Neural-network predictions.

Calculations on PtNiRh$_2$ (Cmcm) with ML-DFT (r2SCAN) yield a shear modulus of 102 GPa. Calculations on amorphous (SnO$_2$)$_{0.81}$(In$_2$O$_3$)$_{0.083}$(Ga$_2$O$_3$)$_{0.077}$(Al$_2$O$_3$)$_{0.03}$ with ML-DFT (r2SCAN) (remark: a learned potential made the glass) yield a static dielectric constant of 14.3. With ML-r2SCAN+rVV10 with HSE06 band edges, we obtain for a PtTe$_2$ contact to single-layer MoTe$_2$ (remark: this method failed a lab check) an electron barrier of 0.62 eV. With ML-r2SCAN+rVV10, we obtain for amorphous Hf$_{0.49}$Al$_{0.35}$Si$_{0.16}$O$_{0.73}$N$_{0.73}$ (remark: a learned potential made the glass) a density of 6.95 g/cm³.